## V4AlSiO8 (space group F-43m)
ML-DFT-HSE06 results
predicted bandgap: 1.3 eV

## TiPtTe2 (space group I-42d)
ML-HSE06+D3 results
predicted bandgap: 0.9 eV

## SnPt3O8 (space group Cmmm)
ML-DD-r2SCANH with spin-orbit coupling results
predicted bandgap: 1.9 eV

## V2TeO8 (space group P21/c)
ML-DFT-HSE06 results
predicted bandgap: 3.1 eV

## Rh7NiSc8O24 (space group P-1)
ML-DFT-HSE06 results
predicted bandgap: 1.0 eV

## NdAuO3 (space group Pbcm)
ML-DFT-HSE06 results
remark: 4f levels left out
predicted bandgap: 3.5 eV

## Tm(NO3)3 (space group R3)
ML-GW (G0W0@HSE06) results
remark: 4f levels left out
predicted bandgap: 8.2 eV

## Mg2ZnGa6O12 (space group P-1)
ML-DFT-HSE06 results
predicted bandgap: 4.1 eV

## PuLa3Tl4S8 (space group P-1)
ML-DFT-HSE06 results
predicted bandgap: 2.4 eV

## GaVSc2N (space group Cccm)
ML-DFT-HSE06 results
predicted bandgap: 0.0 eV

## Si10H12Br4LiN2 (space group C2/c)
ML-DFT-HSE06 results
predicted bandgap: 3.2 eV

## HfAu2Rb2Te4 (space group C2/m)
ML-DFT-HSE06 results
predicted bandgap: 0.2 eV

## KGaSnTe3 (space group Cmcm)
ML-DFT-HSE06 results
predicted bandgap: 0.3 eV

## Y3S2Te3 (space group I4/mmm)
ML-DFT-HSE06 results
predicted bandgap: 0.0 eV

## TiSr2SiO6 (space group P2_1/m)
ML-DD-r2SCANH with spin-orbit coupling results
predicted bandgap: 5.1 eV

## V7Ti4CuO28 (space group P1)
ML-DFT-HSE06 results
predicted bandgap: 1.9 eV